Calculated results with some random noise added

{"formula": "4H-SiC", "case": "1NN complex of substitutional B on the Si site with C substituting for Si", "xc": "approximate HSE06", "energy lowering upon pairing, B_Si(-1) + C_Si(0) → B_Si–C_Si(-1) [eV]": 0.38}
{"formula": "wurtzite ZnO", "sg": "P63mc", "case": "single Cu atom replacing Zn paired with the H interstitial at nearest-neighbour distance", "xc": "approximate HSE06", "binding energy with the Fermi level at the valence band's top [eV]": 0.11}
{"formula": "wurtzite GaN", "sg": "P63mc", "case": "P on N's site next to interstitial H", "xc": "approximate HSE06", "binding energy, neutral complex from neutral partners [eV]": -0.2}
{"formula": "monoclinic HfO2", "case": "Ca on Hf's site next to W on Hf's site", "xc": "approximate HSE06", "remark": "the host may rearrange around Ca_Hf(0)", "charge-neutral pair binding energy [eV]": 5.21}
{"formula": "alpha-quartz SiO2", "case": "Zr at a Si site next to a vacancy on the Si site", "xc": "approximate HSE06", "remark": "Zr_Si–v_Si can rearrange into a lower defect", "E_B (neutral) [eV]": 2.08}
{"formula": "corundum (Al2O3)", "case": "C on the Al site next to substitutional Si on the Al sublattice", "xc": "approximate HSE06", "binding energy (positive if they attract) (C_Al(+1) + Si_Al(+1) → C_Al–Si_Al(+2)) [eV]": 0.36}
{"formula": "silicon", "case": "S on Si's site next to interstitial C", "xc": "approximate HSE06", "remark": "S_Si–C_i can rearrange into a lower defect", "complex binding energy for total charge +1 [eV]": 1.94}
{"formula": "m-ZrO2", "case": "nearest-neighbour pair of a single Sc atom replacing Zr and the Mg_Zr substitutional defect", "xc": "approximate HSE06", "binding energy (positive if they attract) (Mg_Zr(0) + Sc_Zr(-1) → Mg_Zr–Sc_Zr(-1)) [eV]": 0.23}
{"formula": "SiGe, ordered as zinc blende (the real alloy is random)", "case": "1NN complex of Sn at a site normally held by Ge with one B atom in place of a host Si atom", "xc": "approximate HSE06", "remark": "B_Si–Sn_Ge(-1) can rearrange into a lower defect; B_Si(-1) can rearrange into a lower defect; Sn_Ge(0) can rearrange into a lower defect", "binding energy (positive if they attract) (between neutral defects) [eV]": 0.1}